compound, theory, remark, effective work function [eV]
crystalline Nb₃WC₄/a-HfO₂, ML-r²SCAN, a learned potential made the glass; this method failed a lab check, 4.1
"crystalline RhMo/a-Al₂O₃, interfacial oxygen 7 nm⁻²", ML-r²SCAN, a learned potential made the glass; this method failed a lab check, 5.6